formula; method; remark; predicted Tauc band gap [eV]
amorphous 68.8HfO₂-25.4ZrO₂-5.8Al₂O₃ (mol%); ML-r2SCAN with HSE06's shift; "a learned potential made the glass; this method failed a lab check"; 5.3
melt-quenched amorphous Sr0.7Mg0.21Si0.09O1.09; ML-r2SCAN with HSE06's shift; "a learned potential made the glass; this method failed a lab check"; 4.2
amorphous Al73Si23Ta4 oxide; ML-r2SCAN with HSE06's shift; "a learned potential made the glass; this method failed a lab check"; 5.7
amorphous Al55Y37Sc8 oxynitride with 7% N; ML-r2SCAN with HSE06's shift; "a learned potential made the glass; this method failed a lab check"; 4.9
melt-quenched amorphous ZrSrOxNy (Zr:Sr = 64:36, O:N = 83:17); ML-r2SCAN with HSE06's shift; "a learned potential made the glass; this method failed a lab check"; 3.8
melt-quenched amorphous AlSiOxNy (Al:Si = 54:46, O:N = 50:50); ML-r2SCAN with HSE06's shift; "a learned potential made the glass; this method failed a lab check"; 4.9
melt-quenched amorphous SiZrOxNy (Si:Zr = 94:6, O:N = 29:71); ML-r2SCAN with HSE06's shift; "a learned potential made the glass; this method failed a lab check"; 3.8
amorphous Nb55Al34Ta11 oxide; ML-r2SCAN with HSE06's shift; "a learned potential made the glass; this method failed a lab check"; 4.3
amorphous La53Hf43Zr4 oxide; ML-r2SCAN with HSE06's shift; "a learned potential made the glass; this method failed a lab check"; 5.3
melt-quenched amorphous Zn0.67Ta0.22Ge0.11O1.44; ML-r2SCAN with HSE06's shift; "a learned potential made the glass; this method failed a lab check"; 3.8
melt-quenched amorphous Zr0.49La0.2Y0.19Si0.12O1.805; ML-r2SCAN with HSE06's shift; "a learned potential made the glass; this method failed a lab check"; 5.3
melt-quenched amorphous SiBOxNy (Si:B = 81:19, O:N = 47:53); ML-r2SCAN with HSE06's shift; "a learned potential made the glass; this method failed a lab check"; 5.0
melt-quenched amorphous Hf0.76Sn0.24O2; ML-r2SCAN with HSE06's shift; "a learned potential made the glass; this method failed a lab check"; 4.4
melt-quenched amorphous Zr0.64Y0.32Nb0.04O1.86; ML-r2SCAN with HSE06's shift; "a learned potential made the glass; this method failed a lab check"; 4.9
amorphous Si89B7Mo4 oxide; ML-r2SCAN with HSE06's shift; "a learned potential made the glass; this method failed a lab check"; 5.7
melt-quenched amorphous Ti0.59Te0.41O2; ML-r2SCAN with HSE06's shift; "a learned potential made the glass; this method failed a lab check"; 3.6
melt-quenched amorphous Ge0.12Si0.32Sb0.05Te0.51; ML-r2SCAN with HSE06's shift; "a learned potential made the glass; this method failed a lab check"; 0.9
melt-quenched amorphous ZrOxNy (O:N = 54:46); ML-r2SCAN with HSE06's shift; "a learned potential made the glass; this method failed a lab check"; 3.0
melt-quenched amorphous Si0.73B0.21Ge0.06O1.895; ML-r2SCAN with HSE06's shift; "a learned potential made the glass; this method failed a lab check"; 7.0
amorphous Ag5Se87Nb8; ML-r2SCAN with HSE06's shift; "a learned potential made the glass; this method failed a lab check"; 1.1
melt-quenched amorphous Hf0.43Zr0.33Nb0.24O2.12; ML-r2SCAN with HSE06's shift; "a learned potential made the glass; this method failed a lab check"; 4.4
melt-quenched amorphous MgYOxNy (Mg:Y = 64:36, O:N = 87:13); ML-r2SCAN with HSE06's shift; "a learned potential made the glass; this method failed a lab check"; 3.6
melt-quenched amorphous SiCaOxNy (Si:Ca = 96:4, O:N = 88:12); ML-r2SCAN with HSE06's shift; "a learned potential made the glass; this method failed a lab check"; 6.3
amorphous Ti52Y27B21 oxide; ML-r2SCAN with HSE06's shift; "a learned potential made the glass; this method failed a lab check"; 4.3
melt-quenched amorphous Sn0.58Ge0.09Te0.14S0.19; ML-r2SCAN with HSE06's shift; "a learned potential made the glass; this method failed a lab check"; 0.3
melt-quenched amorphous As0.23Sb0.07Te0.54S0.16; ML-r2SCAN with HSE06's shift; "a learned potential made the glass; this method failed a lab check"; 0.7
melt-quenched amorphous Zr0.86Lu0.14O1.93; ML-r2SCAN with HSE06's shift; "a learned potential made the glass; this method failed a lab check"; 5.1
melt-quenched amorphous Ga0.2Te0.12S0.68; ML-r2SCAN with HSE06's shift; "a learned potential made the glass; this method failed a lab check"; 1.3
amorphous Si26Sb13As8Se53; ML-r2SCAN with HSE06's shift; "a learned potential made the glass; this method failed a lab check"; 1.7
melt-quenched amorphous Ge0.93Al0.07O1.965; ML-r2SCAN with HSE06's shift; "a learned potential made the glass; this method failed a lab check"; 4.8
amorphous Hf90Ga8Ge2 oxide; ML-r2SCAN with HSE06's shift; "a learned potential made the glass; this method failed a lab check"; 5.4
melt-quenched amorphous Ge0.23Si0.07Te0.33Se0.37; ML-r2SCAN with HSE06's shift; "a learned potential made the glass; this method failed a lab check"; 0.9